ZrAuGe₂ in #123, (112)-oriented surface
functional: ML-r2SCAN+rVV10
work function: 4.42 eV

Rb₃TaTe₄ in #62, temperature: 300
functional: ML-r2SCAN+rVV10
mean lattice thermal conductivity with one isotope of each element at 300 K by the Boltzmann equation in r2SCAN: 0.240 W/(m K)

CrGeTaN₄ in #91, neutral Ge vacancy, Ge-rich conditions
functional: ML-r²SCAN
formation energy: 2.89 eV

NiIrCl6 in P-31c
functional: ML-r2SCAN+U+rVV10
formation energy: -0.77 eV/atom

β-(In₀.₁₂₅Ga₀.₈₇₅)₂O₃/β-(Al₀.₆₂₅Ga₀.₃₇₅)₂O₃ heterojunction (substrate: β-Al₁.₂₅Ga₀.₇₅O₃(2̄01))
functional: an ML model of a dielectric-dependent hybrid + spin-orbit coupling
remark: this method failed a lab check
hole barrier from the first layer into the second: 0.51 eV

amorphous N94Si6 at 2.207 g/cm³
functional: ML-r2SCAN+rVV10
remark: a learned potential made the glass
Young's modulus: 101 GPa

Na₅Ho₄Zr₄O₁₆F in #82
functional: ML-HSE06
remark: 4f levels left out
predicted band gap: 5.69 eV

MgSc₂SnAs₄ in #121, substitutional Li on the Mg site
functional: ML-r2SCAN+rVV10 with HSE06 band edges
remark: further charges may be stable
transition level above valence band (0/-1): 0.06 eV

CaY₂BeO₅ in #14
functional: ML-r²SCAN
electronic permittivity by r2SCAN: 3.94

V2O3(SO4)2 in C2/c
functional: ML-r2SCAN+rVV10
predicted band gap: 2.01 eV

Ca₂NdMn₃Si₉ in #164
functional: ML-r²SCAN
bulk modulus: 91 GPa

Ta₃Au/AlN (0001̄) contact
functional: ML-r2SCAN with HSE06 band edges
remark: this method failed a lab check
electron barrier: 1.96 eV